Machine-learning estimates, not calculations

C2/m NbAs2 (20-1) deposited on R-3m SrCN2 (11-20) by ML-r2SCAN+rVV10 (remark: this method failed a lab check: work of separation) => work of separation 0.82 J m-2
P63/mmc Co(10-11) on I4/mmm Rb2CaH4(001) by ML-r2SCAN+rVV10 (remark: this method failed a lab check: work of separation) => work of separation 0.86 J m-2
P63/mmc Nb2GaC(0001) on Pm-3n V3Sn(111) by ML-r2SCAN+rVV10 => work of separation 4.73 J m-2
Fm-3m Co (110) deposited on Fd-3m C (100) by ML-r2SCAN+rVV10 (remark: this method failed a lab check: work of separation) => work of separation 5.52 J m-2
Pm-3m PrMg (110) deposited on F-43m GaAs (110) by ML-r2SCAN+rVV10 (remark: this method failed a lab check: work of separation) => work of separation 2.09 J m-2
F-43m ErAuSn (110) deposited on Pnma Sb2Se3 (100) by ML-r2SCAN+rVV10 => work of separation 1.37 J m-2
I41/amd Sn (110) deposited on Pm-3m BaZrO3 (100) by ML-r2SCAN+rVV10 (remark: this method failed a lab check: work of separation) => work of separation 0.64 J m-2
I4/mmm TaNi2 (112) deposited on I-42d ZnGeP2 (110) by ML-r2SCAN+rVV10 (remark: this method failed a lab check: work of separation) => work of separation 3.2 J m-2
I4/mmm NbGa3 (112) deposited on Fm-3m Rb2Te (111) by ML-r2SCAN+rVV10 (remark: this method failed a lab check: work of separation) => work of separation 0.44 J m-2
Pm-3n Mo3Si (110) deposited on Fm-3m Co2FeAl (110) by ML-r2SCAN+rVV10 => work of separation 4.54 J m-2
Pnma PtSi (100) deposited on Im-3m Cr (100) by ML-r2SCAN+rVV10 => work of separation 3.6 J m-2
P63/mmc Ti2AlC (0001) deposited on Pm-3n Nb3Au (110) by ML-r2SCAN+rVV10 => work of separation 4.25 J m-2
Pm-3m LaPd3(100) on I4/mcm Ta2B(211) by ML-r2SCAN+rVV10 => work of separation 4.27 J m-2
P6/mmm TaB2 (10-12) deposited on F-43m SiC (100) by ML-r2SCAN+rVV10 (remark: this method failed a lab check: work of separation) => work of separation 4.9 J m-2
Fm-3m Pd(110) on P63/mmc AgCoO2(0001) by ML-r2SCAN+rVV10 (remark: this method failed a lab check: work of separation) => work of separation 2.81 J m-2
P42/mnm CoF2(101) on P42/mnm SnO2(100) by ML-r2SCAN+rVV10 => work of separation 1.56 J m-2
film of Sc (0001) on C (111) (diamond type) by ML-r2SCAN+rVV10 (remark: this method failed its lab check) => work of separation 2.95 J m-2
film of Ca (111) on GeO2 (101) (rutile type) by ML-r2SCAN+rVV10 (remark: this method failed a lab check: a work of adhesion's change between two substrates) => work of separation 3.83 J m-2
Cmcm Y3Ge4 (001) deposited on P4/mmm FePt (100) by ML-r2SCAN+rVV10 => work of separation 3.6 J m-2
I4/mmm K2MgH4 (001) deposited on R-3m RbSmS2 (11-20) by ML-r2SCAN+rVV10 => work of separation 0.42 J m-2
I4/mmm WSi2(001) on Fm-3m PbSe(100) by ML-r2SCAN+rVV10 (remark: this method failed a lab check: work of separation) => work of separation 1.6 J m-2
I41/a SrWO4(001) on F-43m GaP(100) by ML-r2SCAN+rVV10 => work of separation 0.82 J m-2
P42/mnm V8N(100) on Im-3m Nb(110) by ML-r2SCAN+rVV10 => work of separation 4.94 J m-2
Fm-3m LaH2 (110) deposited on F-43m InP (100) by ML-r2SCAN+rVV10 (remark: this method failed a lab check: work of separation) => work of separation 1.95 J m-2